Neural-network predictions for real and hypothetical materials (not simulated directly).

- intermetallic BaAu3Tl2 (30-31) (space group P6mm): ML-r²SCAN surface energy γ 0.50 J/m^2
- intermetallic MgPt2Al (110) (space group Fm-3m): ML-r²SCAN surface energy γ 1.23 J/m^2
- intermetallic TiRu2Be (111) (space group Fm-3m): ML-r²SCAN surface energy γ 2.61 J/m^2
- NiTi5P2S4 (001) (space group Pmma): ML-r²SCAN surface energy γ 0.40 J/m^2
- LiAg15Ga16Se24S8 (010) (space group P1): ML-r²SCAN surface energy γ 0.39 J/m^2
- KTlAl2As4S10 (space group P1), (010) surface: ML-r²SCAN surface energy γ 0.20 J/m^2
- Hf9Zr3Pb16Se4 (hafnium zirconium lead selenide) (space group P2), (110) surface plane: ML-r²SCAN surface energy γ 0.72 J/m^2
- Mg2Ga2S5 (space group C2), (011) surface: ML-r²SCAN surface energy γ 0.54 J/m^2